- Y2MnSn2Pt15 (P4/mmm, #123): ML-r²SCAN net magnetization 0.204 T
- Th2CoC2 (I4/mmm, #139): ML-GGA-PBEsol net magnetization 0.083 T
- MnTi3Se6Te2 (C2/m, #12): ML-r2SCAN+rVV10 net magnetization 0.139 T
- Hf2Ti2B16Sb5Ru15 (Cm, #8): ML-r²SCAN net magnetization 0.011 T
- MnCrTeO6 (P2_12_12, #18): ML-r2SCAN+U net magnetization 0.055 T
- Cu7Ir (P-6m2, #187): ML-r²SCAN net magnetization 0.025 T
- BaCu3Mn4O12 (Im-3, #204): ML-HSE net magnetization 0.455 T
- Fe23O12 (P-3m1, #164): ML-HSE net magnetization 1.442 T